Rough figures, taken from calculations and perturbed at random

At the approximate HSE06 level, Nb on Hf's site next to interstitial F in monoclinic HfO2 (remark: Nb_Hf–F_i can rearrange into a lower defect) shows a thermodynamic charge transition level (-1/-2) from the valence band of 5.09 eV.
At the approximate HSE06 level, C migration by the vacancy mechanism in Al2O3 (R-3c) (corundum, on O's site, paired with a vacancy of O, charge -2) (remark: At the highest saddle the closed shell isn't the lowest electronic state) shows a kinetic barrier to long-range diffusion (in all three dimensions) of 4.64 eV.
According to approximate HSE06, the Be_Ga–V_Ga complex in charge state -4 in Ga2O3 (C2/m) (β-phase) (remark: The guest and the vacancy have formal charges of one sign, so they may repel, and be kept together only by the definition) has a migration barrier (along [0 0 1]) of 2.26 eV.